Estimated by a model fitted to DFT

Compound	Method	Remark	Work of separation [J/m²]
P-3m1 TiS2 (0001) on a P4_2/nmc ZrO2 (101) substrate	estimated r2SCAN+rVV10	-	0.3
P6_3/mmc RhTe (10-10) on a Fddd BaAu2P4 (001) substrate	estimated r2SCAN+rVV10	this method failed a lab check: work of separation	0.9
Pm-3m TiRu (100) on a P4_2/nmc HfO2 (101) substrate	estimated r2SCAN+rVV10	this method failed a lab check: work of separation	2.7
R-3m LiCoO2 (0001) on a Fm-3m SrCl2 (111) substrate	estimated r2SCAN+rVV10	-	0.3
F-43m CdSe(100) on Fm-3m SnF3(100)	estimated r2SCAN+rVV10	-	0.5
I-42m V3S (101) on an Im-3m Ta (110) substrate	estimated r2SCAN+rVV10	-	4.2
Tl (0001) on BaO-terminated BaZrO3 (001)	estimated r2SCAN+rVV10	this method failed a lab check: a work of adhesion's change between two substrates	0.6
Fd-3m NdPt2(100) on I4/mmm Pt2Si(112)	estimated r2SCAN+rVV10	-	3.2
P6_3/mmc Pm (0001) on an I4/mcm Ir3Si (001) substrate	estimated r2SCAN+rVV10	-	4.5
P-6m2 WC (11-20) on a Pbam Y4C5 (110) substrate	estimated r2SCAN+rVV10	-	2.9
Cmcm TiSi2 (010) on a P6_3/mmc InSe (0001) substrate	estimated r2SCAN+rVV10	this method failed a lab check: work of separation	1.1
P6/mmm ZrB2 (10-11) on a P-6m2 WC (10-11) substrate	estimated r2SCAN+rVV10	-	3.9
P4_2/ncm AuBr (001) on a F-43m InP (100) substrate	estimated r2SCAN+rVV10	-	0.4
P6_3/mmc Zr3Al3C5 (0001) on a Fm-3m SrSe (100) substrate	estimated r2SCAN+rVV10	this method failed a lab check: work of separation	0.7
I4/mmm In(110) on Pm-3m PdCu3(110)	estimated r2SCAN+rVV10	-	2.7
Pm-3m TbHg (110) on a Pm-3m VTc (110) substrate	estimated r2SCAN+rVV10	-	3.3
I4_1/amd Mo2N (001) on a P-3m1 SiTe2 (01-11) substrate	estimated r2SCAN+rVV10	-	2.1
F-43m BeSe(100) on P42/mmc PtS(101)	estimated r2SCAN+rVV10	-	1.1
I-43m Ca4Al6O13 (100) on a P4mm BaTiO3 (100) substrate	estimated r2SCAN+rVV10	-	1.5
C2/c Cu6Sn5 (001) on a C2/c SrSiO3 (11-1) substrate	estimated r2SCAN+rVV10	this method failed a lab check: work of separation	0.6
P3121 IrGe4(10-10) on Fddd TiGe2(111)	estimated r2SCAN+rVV10	-	2
Pm-3m ThRh3(100) on P63/mmc Tc(0001)	estimated r2SCAN+rVV10	-	4.8
Fd-3m SrPd2 (100) on an I4/mmm Pa (110) substrate	estimated r2SCAN+rVV10	-	3.4
P4/mmm CoPt (001) on a R-3m KLaTe2 (01-12) substrate	estimated r2SCAN+rVV10	this method failed a lab check: work of separation	1.6
Pnma NiGe (101) on a P6/mmm NbAu2 (10-11) substrate	estimated r2SCAN+rVV10	-	2.9
Zr (0001) on W2C (111)	estimated r2SCAN+rVV10	this method has passed no lab check, and failed one on pairs that react	4.4
I4/mmm NbPd3(001) on Pmc21 InGaN2(010) [wurtzite (10-10)]	estimated r2SCAN+rVV10	this method failed a lab check: work of separation	3.3
P4_2/mnm RuO2 (100) on a P6_3/mmc Ti2GaC (10-10) substrate	estimated r2SCAN+rVV10	-	2.8
I4/mcm W5Si3 (101) on an I-42m V3S (101) substrate	estimated r2SCAN+rVV10	-	4.4
Fm-3m Pd (110) on an I4/mmm Ca2ZnN2 (001) substrate	estimated r2SCAN+rVV10	this method failed a lab check: work of separation	1.8
Cmcm ZrSi2 (001) on a Fm-3m Cu (110) substrate	estimated r2SCAN+rVV10	-	3
Cmcm ZrSi2 (021) on a Pm-3m TbMg (100) substrate	estimated r2SCAN+rVV10	-	2.8